# Approximate values from a learned model for real and hypothetical materials (not calculations)

Q: What does ML-r²SCAN give for S$_{0.71}$Sb$_{0.29}$ glass (remark: a learned potential made the glass)?
A: The total dielectric constant (electronic + ionic) is 15.5.

Task: estimate the ML-r²SCAN result for a neutral B vacancy in Ta3B8 (Fmmm) (B-rich).
Answer: formation energy -0.16 eV

Q: What does ML-DD-RSH-CAM give for a substitutional calcium impurity at the rubidium site (Ca$_\text{Rb}$) in B$_{5}$C$_{7}$N$_{4}$Rb (P3m1, No. 156) (remark: further charges may be stable)?
A: The (0/-1) acceptor level above the valence band is 2.29 eV.

Q: What does ML-r²SCAN+rVV10 give for Br$_{2}$O$_{6}$Pb$_{2}$TaV (Pnma, No. 62)?
A: The modulus of rigidity is 27.5 GPa.

Task: estimate the ML-r²SCAN, quasi-harmonic to first order result for AgHP2O6 (C2/c).
Answer: direction-averaged linear expansion coefficient α$_{L}$(300 K) computed with the r2SCAN functional 13.8 ppm/°C

Task: estimate the ML-HSE06, on the structure from r²SCANh result for K$_{2}$NpSe$_{3}$ (C2/m, No. 12).
Answer: ε$_{∞}$ (HSE06) 4.78

Task: estimate the ML-RPBE result for PW$_{2}$ (101) (Pnma, No. 62).
Answer: DFT-RPBE adsorption energy E$_{ads}$ of C 1.43 eV

Q: What does ML-r²SCAN+rVV10 give for CuAu(101) on SrHfO3(001) (orthorhombic perovskite structure) (remark: this method failed a lab check)?
A: The interfacial cleavage energy is 1.09 J/m².

Task: estimate the ML-DD-RSH-CAM result for a selenium vacancy (V$_\text{Se}$) in HfNa$_{2}$Se$_{3}$ (P2$_{1}$/m, No. 11) (remark: further charges may be stable).
Answer: (+1/0) donor level above the valence band 2.26 eV

Task: estimate the ML-r²SCAN+U result for AgCoO$_{4}$Pt (Imma, No. 74).
Answer: CBM effective mass 0.84 m₀

Task: estimate the ML-r²SCAN+rVV10 with HSE06 band edges result for cubic ZrMo$_{2}$ (111) on a rhombohedral Al$_{2}$O$_{3}$ (0001) substrate (remark: this method failed a lab check).
Answer: Schottky barrier to the conduction band 3.70 eV

Q: What does ML-r²SCAN+rVV10 give for BL Ti$_{2}$PS$_{2}$ (remark: this method failed a lab check)?
A: The reversible work of separation per unit interface area is 0.371 J/m².

Task: estimate the ML-r²SCAN+U result for FO$_{4}$TeTl (10-1) (C2/c, No. 15) (from the bulk band edges).
Answer: ionization potential (IP) 8.90 eV

Q: What does ML-r²SCAN+rVV10 give for BiCsMg$_{3}$ (130) (Cmcm, No. 63)?
A: The vacuum work function is 2.97 eV.

Q: What does ML-r²SCAN give for the Mn_Ge–Ge_Mn double antisite in FeGeMn (P-62m, No. 189) (charge: 0)?
A: The formation energy of a close antisite pair is 1.48 eV.

Q: What does ML-r²SCAN give for AlSc$_{8}$ (I4/mmm, No. 139)?
A: The ħω_p is 2.05 eV.

Q: What does ML-HSE06 with spin–orbit coupling give for the In$_{0.625}$Al$_{0.375}$As/In$_{0.5}$Ga$_{0.5}$As$_{0.9375}$P$_{0.0625}$ heterojunction on a (110) AlP$_{0.5}$Sb$_{0.5}$ substrate (remark: this method failed a lab check)?
A: The E$_{v}$(In$_{0.625}$Al$_{0.375}$As) - E$_{v}$(In$_{0.5}$Ga$_{0.5}$As$_{0.9375}$P$_{0.0625}$) is -0.09 eV.

Task: estimate the ML-r²SCAN result for a neutral iridium vacancy (V$_\text{Ir}$) in CuIrNi$_{4}$ (C2/m, No. 12) (Ir-rich limit).
Answer: formation energy 1.59 eV

Task: estimate the ML-r²SCAN result for a neutral carbon vacancy (V$_\text{C}$) in C$_{3}$N$_{3}$OSc$_{8}$ (R-3m, No. 166) (C-rich limit).
Answer: formation energy 0.67 eV

Q: What does ML-r²SCAN+rVV10 give for a cubic NiAl (110)/antiperovskite Ti$_{3}$AlC (110) junction, fit 2 (remark: this method failed a lab check)?
A: The work of separation (WoS) is 3.69 J/m².

Q: What does ML-r²SCAN+rVV10 give for Br$_{22}$Os$_{3}$Rb$_{6}$Zn$_{2}$ (P-1, No. 2)?
A: The m$_{h}$ is 6.7 m₀.

Q: What does ML-r²SCAN give for Ni$_{3}$S$_{8}$Sn$_{3}$ (R-3m, No. 166)?
A: The modulus of rigidity is 32.4 GPa.

Q: What does ML-r²SCAN+rVV10 give for Si$_{0.65}$Sc$_{0.35}$O$_{1.82}$ glass (remark: a learned potential made the glass)?
A: The formation energy relative to the pure elements is -3.21 eV per atom.

Task: estimate the ML-r²SCAN+rVV10 result for AlPdRh (P2$_{1}$/m, No. 11).
Answer: bulk modulus 197 GPa

Q: What does ML-r²SCAN give for Sn$_{0.67}$In$_{0.15}$Zn$_{0.12}$Ba$_{0.06}$O$_{1.74}$ glass (remark: a learned potential made the glass)?
A: The total dielectric constant (electronic + ionic) is 14.6.

Task: estimate the ML-HSE06 with spin-orbit coupling result for Mn3Ge3Bi8O23 (P-1).
Answer: estimated energy gap 2.03 eV

Task: estimate the ML-r²SCAN+rVV10 with HSE06 band edges result for hexagonal C (0001) on a Ba$_{3}$GeO (110) [Imma] substrate (remark: this method failed a lab check).
Answer: Schottky barrier to the conduction band 0.39 eV

Q: What does ML-r²SCAN+U, with HSE06's ε∞ give for Co$_{3}$NbO$_{8}$ (P1, No. 1)?
A: The static ε$_{r}$ is 14.7.

Q: What does ML-r²SCAN give for Ag$_{2}$Ga$_{3}$ (10-17) (R-3m, No. 166)?
A: The vacuum work function is 4.22 eV.

Task: estimate the ML-r²SCAN+U+rVV10 result for Fe$_{2}$O$_{6}$W (100) (Cmc2$_{1}$, No. 36).
Answer: ionization potential (IP) 7.57 eV

Task: estimate the ML-r²SCAN+rVV10 result for BrCo$_{2}$La$_{2}$ (0001) (P-6m2, No. 187).
Answer: surface energy σ 0.47 J/m²

Task: estimate the ML-r²SCAN+rVV10 result for a hexagonal TaB$_{2}$ (10-12)/tetragonal Li$_{2}$CN$_{2}$ (213) junction (remark: this method failed a lab check).
Answer: work of separation (WoS) 1.30 J/m²